Machine-learning estimates, not calculations

With surrogate r²SCAN+rVV10, we obtain for cubic hafnium nitride (100) on a cubic cobalt monosilicide (110) substrate a work of separation of 2.38 J/m².
With surrogate r²SCAN+rVV10, we obtain for tetragonal zinc fluoride (101) on an orthorhombic barium metasilicate (001) substrate a work of separation of 1.04 J/m².
Calculations on AlB2-type ThNi2 (10-11) on an orthorhombic Ru5Si3 (010) substrate with surrogate r²SCAN+rVV10 yield a work of separation of 4.28 J/m².
With surrogate r²SCAN+rVV10, we obtain for MAX-phase Ti2AlN (0001) on a hexagonal Ta2GaC (0001) substrate a work of separation of 5.81 J/m².
Calculations on Fd-3m HfW2(100) on Pnna GeAsSe(001) with surrogate r²SCAN+rVV10 (remark: this method failed a lab check: work of separation) yield a work of separation of 3.1 J/m².
With surrogate r²SCAN+rVV10, we obtain for orthorhombic Ca3VN3 (001) on an antifluorite sodium oxide (110) substrate a work of separation of 1.25 J/m².
Calculations on trigonal BaMg2P2 (0001) on a monoclinic tantalum oxynitride (100) substrate with surrogate r²SCAN+rVV10 yield a work of separation of 1.03 J/m².
With surrogate r²SCAN+rVV10, we obtain for Pnma TiSi(210) on Pm-3m SmRh(100) a work of separation of 3.83 J/m².
With surrogate r²SCAN+rVV10, we obtain for Pnma Co2Si(001) on R-3c FeBO3(10-14) (remark: this method failed a lab check: work of separation) a work of separation of 1.4 J/m².
With surrogate r²SCAN+rVV10, we obtain for a film of palladium (111) on V-terminated A15-structured trivanadium silicide (111) (remark: this method has passed no lab check, and failed one on pairs that react) a work of separation of 4.61 J/m².
With surrogate r²SCAN+rVV10, we obtain for α-MoB (001) on a hexagonal zinc oxide (10-10) substrate (remark: this method failed a lab check: work of separation) a work of separation of 1.68 J/m².
Calculations on fcc nickel (110) on a tetragonal pentatungsten trisilicide (110) substrate with surrogate r²SCAN+rVV10 yield a work of separation of 5.29 J/m².